Q: What does ML-r2SCAN meta-GGA give for the beryllium scandium zirconium oxide Be2ScZrO6 (P2_1/c)?
A: The C33 is 258 GPa.

Task: estimate the ML-r2SCAN meta-GGA result for intermetallic ZrRe2 (P6_3/mmc).
Answer: C33 377 GPa

Task: estimate the ML-r2SCAN meta-GGA result for ordered Cd0.5Hg0.5Te (Pna2_1).
Answer: C33 67 GPa

Task: estimate the ML-r2SCAN meta-GGA result for intermetallic YAu3 (Pnma).
Answer: C33 160 GPa

Task: estimate the ML-r2SCAN meta-GGA result for the calcium scandium aluminum silicide Ca2ScAl6Si6 (I4/mmm).
Answer: C33 121 GPa

Q: What does ML-r²SCAN+rVV10 and r²SCAN give for HgBeSe2 (I-42d)?
A: The C33 is 89 GPa.

Q: What does ML-r2SCAN meta-GGA give for Sr6Y12Sb3Rh2Au2 (Cm)?
A: The C33 is 68 GPa.

Task: estimate the ML-r2SCAN meta-GGA result for intermetallic CaAu2Sn2 (C2/m).
Answer: C33 105 GPa

Q: What does ML-r2SCAN meta-GGA give for intermetallic BaMg6Ag2 (P4/mmm)?
A: The C33 is 46 GPa.

Task: estimate the ML-r2SCAN meta-GGA result for Y3RhAl2 (P4/mmm).
Answer: C33 98 GPa

Q: What does ML-r²SCAN+rVV10 give for the lutetium indium phosphide Lu2In3P5 (R3m)?
A: The C33 is 121 GPa.

Q: What does ML-r2SCAN meta-GGA give for intermetallic Ta3PdAg (I4mm)?
A: The C33 is 270 GPa.

Q: What does ML-r2SCAN meta-GGA give for Hf3CrPt2 (Cmme)?
A: The C33 is 256 GPa.

Task: estimate the ML-r2SCAN meta-GGA result for PaAg2Ga (P63/mmc).
Answer: C33 150 GPa

Q: What does ML-r2SCAN meta-GGA give for intermetallic Ni7Co6Sn23 (P-3m1)?
A: The C33 is 177 GPa.

Task: estimate the ML-r2SCAN meta-GGA result for intermetallic IrAu3 (Fmm2).
Answer: C33 235 GPa